Machine-learning estimates for possibly hypothetical materials

## K$_2$CaSn$_2$Se$_4$ (C2/m)
ML-r²SCAN+rVV10 results
mean electron effective mass: 0.3 electron masses

## RbLiRuF$_6$ (P$\bar{3}$1c)
ML-r²SCAN+rVV10 results
mean electron effective mass: 44 electron masses

## YBH12C22Se (Pnma)
ML-r²SCAN+rVV10 results
mean electron effective mass: 0.9 electron masses

## C$_7$H$_{13}$SO$_4$ (Pc)
ML-r²SCAN+rVV10 results
mean electron effective mass: 7 electron masses

## K$_3$Rb$_{10}$Na$_2$Pa$_5$S$_{20}$ (P2/c)
ML-r²SCAN+rVV10 results
mean electron effective mass: 19 electron masses

## La$_2$Ca$_2$O$_5$ (I4)
ML-DFT-r2SCAN results
mean electron effective mass: 1.0 electron masses

## Be$_2$Zn$_3$Cd$_3$Se$_4$S$_4$ (P$\bar{1}$)
ML-r²SCAN+rVV10 results
mean electron effective mass: 0.20 electron masses

## NaCaScF$_6$ (P4$_2$nm)
ML-DFT-r2SCAN results
mean electron effective mass: 17 electron masses

## LiSiF5 (C2/c)
ML-DFT-r2SCAN results
mean electron effective mass: 0.7 electron masses

## NaNdS$_2$ (R$\bar{3}$m)
ML-r²SCAN+rVV10 results
mean electron effective mass: 0.5 electron masses

## Rb$_2$O (Pnma)
ML-DFT-r2SCAN results
mean electron effective mass: 0.4 electron masses

## BaAl$_2$GeS$_6$ (P1)
ML-DFT-r2SCAN results
mean electron effective mass: 1.6 electron masses

## C4H3CsN2O2S (P2/c)
ML-r²SCAN+rVV10 results
mean electron effective mass: 5 electron masses

## In$_2$SeS (R3m)
ML-DFT-r2SCAN results
mean electron effective mass: 0.18 electron masses

## Li$_2$PbGeCl$_8$ (Pnma)
ML-r²SCAN+U+rVV10 results
mean electron effective mass: 1.7 electron masses

## RbNpV$_6$HO$_{18}$ (P$\bar{1}$)
ML-DFT-r2SCAN results
mean electron effective mass: 5 electron masses